Surrogate-model predictions

crystal  functional  remark  work of separation W$_{sep}$ [J/m²]
Al(111) (Fm$\bar{3}$m) on top of AlP(110) (F$\bar{4}$3m)  ML-predicted r2SCAN+rVV10  this method failed a lab check: work of separation  0.96
Sn(110) (I4$_{1}$/amd) on top of DyH$_{2}$(110) (Fm$\bar{3}$m)  ML-predicted r2SCAN+rVV10  -  1.29
AlF$_{3}$(10$\bar{1}$1) (R$\bar{3}$c) on top of RhF$_{3}$(0001) (R$\bar{3}$c)  ML-predicted r2SCAN+rVV10  -  1.07
Hf(0001) (P6$_{3}$/mmc) on top of Sr$_{2}$Nb$_{5}$O$_{9}$(001) (P4/mmm)  ML-predicted r2SCAN+rVV10  -  2.52
Ag(111) (Fm$\bar{3}$m) on top of NbSb$_{2}$(001) (C2/m)  ML-predicted r2SCAN+rVV10  -  1.98
CrB$_{4}$(001) (Pnnm) on top of Te$_{2}$SO$_{7}$(110) (Pmn2$_{1}$)  ML-predicted r2SCAN+rVV10  this method failed a lab check: work of separation  1.8
Ac(111) (Fm$\bar{3}$m) on top of Cu$_{3}$Ge(100) (Pmmn)  ML-predicted r2SCAN+rVV10  -  2.47
PtSi(100) (Pnma) on top of LaZn(100) (Pm$\bar{3}$m)  ML-predicted r2SCAN+rVV10  -  3.42
Sc$_{5}$Si$_{3}$(0001) (P6$_{3}$/mcm) on top of TlBiS$_{2}$(0001) (R$\bar{3}$m)  ML-predicted r2SCAN+rVV10  this method failed a lab check: work of separation  1.48
TiRu(110) (Pm$\bar{3}$m) on top of AgGaTe$_{2}$(101) (I$\bar{4}$2d)  ML-predicted r2SCAN+rVV10  this method failed a lab check: work of separation  2.24
Au(111) deposited on Sr-terminated SrZrO$_{3}$(010) (orthorhombic perovskite type)  ML-predicted r2SCAN+rVV10  this method failed a lab check: a work of adhesion's change between two substrates  0.86
Ta$_{2}$N(11$\bar{2}$$\bar{1}$) (P$\bar{3}$1m) on top of Bi$_{2}$Se$_{3}$(0001) (R$\bar{3}$m)  ML-predicted r2SCAN+rVV10  this method failed a lab check: work of separation  2.18
Li$_{2}$Se(111) (Fm$\bar{3}$m) on top of Al$_{5}$C$_{3}$N(0001) (P6$_{3}$/mmc)  ML-predicted r2SCAN+rVV10  -  0.42
TiSb$_{2}$(110) (I4/mcm) on top of CaTe(100) (Fm$\bar{3}$m)  ML-predicted r2SCAN+rVV10  this method failed a lab check: work of separation  0.46
V$_{5}$Si$_{3}$(100) (I4/mcm) on top of IrF$_{3}$(10$\bar{1}$1) (R$\bar{3}$c)  ML-predicted r2SCAN+rVV10  this method failed a lab check: work of separation  4.52
TiRu(111) (Pm$\bar{3}$m) on top of TiN(100) (Fm$\bar{3}$m)  ML-predicted r2SCAN+rVV10  -  2.64
AgGaS$_{2}$(101) (I$\bar{4}$2d) on top of ZnGa$_{2}$O$_{4}$(100) (Fd$\bar{3}$m)  ML-predicted r2SCAN+rVV10  -  1.32
P41212 TeO2(110) on I41/a SrZnF4(112)  ML-predicted r2SCAN+rVV10  -  0.6
Ir(100) (Fm$\bar{3}$m) on top of TlInS$_{2}$(0001) (P6$_{3}$/mmc)  ML-predicted r2SCAN+rVV10  this method failed a lab check: work of separation  1.3
Pnma SrTa2O6(100) on Fm-3m KF(100)  ML-predicted r2SCAN+rVV10  -  0.56
FeNi(001) (P4/mmm) on top of LaMg$_{2}$(100) (Fd$\bar{3}$m)  ML-predicted r2SCAN+rVV10  -  2.6
Fm-3m CsH(100) on F-43m HfPdSn(100)  ML-predicted r2SCAN+rVV10  -  1.24
Ba$_{3}$SnO(100) (Pm$\bar{3}$m) on top of PdCu$_{3}$(100) (Pm$\bar{3}$m)  ML-predicted r2SCAN+rVV10  -  2.12
CaPtF$_{6}$(01$\bar{1}$2) (R$\bar{3}$) on top of CuAlS$_{2}$(101) (I$\bar{4}$2d)  ML-predicted r2SCAN+rVV10  -  0.86
NbPd$_{3}$(001) (I4/mmm) on top of GdScO$_{3}$(100) (Pnma)  ML-predicted r2SCAN+rVV10  this method failed a lab check: work of separation  2.43
Nb$_{2}$AlC(0001) (P6$_{3}$/mmc) on top of SrZnF$_{4}$(101) (I4$_{1}$/a)  ML-predicted r2SCAN+rVV10  this method failed a lab check: work of separation  1.97
Nb(110) (Im$\bar{3}$m) on top of TaNi$_{3}$(010) (Pmmn)  ML-predicted r2SCAN+rVV10  -  5
PdAs$_{2}$(111) (Pa$\bar{3}$) on top of Nb$_{4}$AlC$_{3}$(0001) (P6$_{3}$/mmc)  ML-predicted r2SCAN+rVV10  -  3.76
Cu(001) deposited on Re-terminated ReB$_{2}$(0001) (rhenium diboride type)  ML-predicted r2SCAN+rVV10  this method has passed no lab check, and failed one on pairs that react  4.4
ZnSe(110) (F$\bar{4}$3m) on top of Na$_{2}$HgO$_{2}$(110) (I4/mmm)  ML-predicted r2SCAN+rVV10  -  0.39
TiAl$_{3}$(001) (I4/mmm) on top of CuBSe$_{2}$(101) (I$\bar{4}$2d)  ML-predicted r2SCAN+rVV10  this method failed a lab check: work of separation  2.13
Pm-3m LaPb3(111) on Immm Sr2PdO3(001)  ML-predicted r2SCAN+rVV10  this method failed a lab check: work of separation  0.81